Estimates, from a fitted model

# ML-estimated out-of-plane lattice constant [Å]; ML-estimated atomic volume [Å³ per atom]; ML-estimated heat of formation [eV/atom]; ML-estimated hardness [GPa]
Fe₃BTeO₉ (P6₃, no. 173) 6.5 10.89 -1.7 9
Mg₃Os (P6₃cm, no. 185) 8.6 18.57 -0.02 3.5
Na₂H₆IrO₆ (P-3, no. 147) 6.2 9.22 -1.2 2.3
PdAu₅ (P4/mmm, no. 123) 6.2 16.51 -0.06 1.5
Li₄.₃₇Ga₀.₈₉Sn₀.₂₁₆Si₀.₀₂₄Se₄ (P-3m1, no. 164) 8.5 20.6 -1.2 2.0
IrSe₂F₁₂ (R-3, no. 148) 10.0 14.44 -1.6 1.9
ZrSi₆O₆ (P6/mmm, no. 191) 8.3 15.11 -2.0 11
ScITe (P-62m, no. 189) 11.3 33.9 -1.4 1.5
Sb₂Ni₂Sn (P4/mbm, no. 127) 7.2 18.82 -0.28 4.8
Eu₂Ni₂Pb (P4/mbm, no. 127) 4.35 22.9 -0.41 2.3
R-3c LaGe7P3 11.9 20.7 -0.31 5.6
La₂SiCl₂ (P-3m1, no. 164) 12.0 29.9 -1.9 2.2
P-6c2 TaTlIr3O9 7.2 12.78 -1.4 9
Mn₀.₂₄₁₇Fe₀.₇₂₅Ga₀.₁₆₆₆Al₀.₁₆₆₆ (P6₃/mmc, no. 194) 6.9 12.56 -0.19 6.0
LuCuGe (P6₃/mmc, no. 194) 7.0 17.78 -0.64 3.9
R3c PtC2F2O2 10.4 14.82 -1.2 2.4
ReH₄PO₄ (I4₁/a, no. 88) 7.4 10.71 -1.3 2.5
Eu₂Be₃Cu₉P₇ (P-6, no. 174) 4.32 14.28 -0.52 5.1
NiPbS₃ (R3c, no. 161) 11.5 19.79 -0.40 2.0
P6/mmm GdAu5 5.2 19.38 -0.39 2.2
AgIn₀.₉₃Sn₀.₀₇O₂ (R-3m, no. 166) 21.5 14.42 -1.3 4.5
Sr₃NiPdO₆ (R-3c, no. 167) 11.5 13.37 -2.2 7.7
CsCr₀.₈Fe₀.₂F₄ (P-62m, no. 189) 8.2 17.31 -3.0 3.1
Sb₁.₇₃Te₄Bi₀.₂₇Sn (R-3m, no. 166) 42.3 31.9 -0.22 0.62
Fe₀.₂₄₅Co₀.₀₀₅TiO₂ (P-3m1, no. 164) 9.0 10.85 -3.0 11
P3m1 KGdMo3O8 9.7 12.59 -2.5 9
Ca₂MnF₂O₃ (I4, no. 79) 10.2 12.02 -3.1 5.4
K₂PBr₂ (P-3m1, no. 164) 10.0 33.4 -1.4 0.8
SrCu₂Au₂ (I4/mmm, no. 139) 7.9 19.19 -0.32 2.4
La₀.₈Ce₀.₂FeGe₃ (I4mm, no. 107) 9.2 19.00 -0.53 4.6
SmAl₁.₀₅P₀.₉₄₀₈As₀.₀₁₉₂ (I4₁md, no. 109) 14.2 21.4 -1.1 4.9
I41md Li8N2S 8.7 11.03 -0.73 4.2